| Crystal | Theory | Remark | Schottky barrier height for electrons [eV] |
|---|---|---|---|
| SiGe(100) contacted by ScPd3 | ML-r2SCAN with HSE06 band edges | this method failed a lab check | 0.6 |
| BeTe(001) contacted by TiAl2 | ML-r2SCAN with HSE06 band edges | this method failed a lab check | 1.7 |
| Sc5Si3 on Si(111), with segregated Ga | ML-r2SCAN with HSE06 band edges | this method failed a lab check | 0.3 |
| Si(110) contacted by Nb4N5, with segregated Ba | ML-r2SCAN with HSE06 band edges | this method failed a lab check | 0.4 |
| GaN(000-1) contacted by Zr2Pd | ML-r2SCAN with HSE06 band edges | this method failed a lab check | 0.4 |
| BAs(001) contacted by Ni | ML-r2SCAN with HSE06 band edges | this method failed a lab check | 1.4 |
| ZrRh3 on β-Ga2O3(100) | ML-r2SCAN with HSE06 band edges | this method failed a lab check | 0.4 |
| AlGaN2(0001) contacted by Ni2Si | ML-r2SCAN with HSE06 band edges | this method failed a lab check | 1.9 |
| Si(111) contacted by LaGa2, with segregated Pd | ML-r2SCAN with HSE06 band edges | this method failed a lab check | 0.4 |
| Si(100) contacted by MoPt2Si3 | ML-r2SCAN with HSE06 band edges | this method failed a lab check | 0.7 |
| AlN(0001) contacted by PtAl2 | ML-r2SCAN with HSE06 band edges | this method failed a lab check | 2.8 |
| ZnO(0001) contacted by TaRh3 | ML-r2SCAN with HSE06 band edges | this method failed a lab check | -0.3 |
| Ga2AsP(110) contacted by Mo3Ge | ML-r2SCAN with HSE06 band edges | this method failed a lab check | 1.0 |
| ScIr on Si(111) | ML-r2SCAN with HSE06 band edges | this method failed a lab check | 0.3 |
| ZrC on InAlAs2(110) | ML-r2SCAN with HSE06 band edges | this method failed a lab check | 0.4 |
| AlN(10-10) contacted by TiAl3 | ML-r2SCAN with HSE06 band edges | this method failed a lab check | 2.4 |
| 4H-SiC(000-1) contacted by Pd3Sn | ML-r2SCAN with HSE06 band edges | this method failed a lab check | 1.1 |
| Ni3Ge on 6H-SiC(0001) | ML-r2SCAN with HSE06 band edges | this method failed a lab check | 1.2 |
| Si(100) contacted by Ta3B4 | ML-r2SCAN with HSE06 band edges | this method failed a lab check | 0.5 |
| Si(100) contacted by ScPd3, with segregated N | ML-r2SCAN with HSE06 band edges | this method failed a lab check | 0.5 |
| VP on β-Ga2O3(100) | ML-r2SCAN with HSE06 band edges | this method failed a lab check | 0.5 |
| β-Ga2O3(100) contacted by PtSn | ML-r2SCAN with HSE06 band edges | this method failed a lab check | 0.6 |
| AlN(0001) contacted by GdB6 | ML-r2SCAN with HSE06 band edges | this method failed a lab check; 4f levels left out | 1.8 |
| CdSe(000-1) contacted by GdB6 | ML-r2SCAN with HSE06 band edges | this method failed a lab check; 4f levels left out | -0.1 |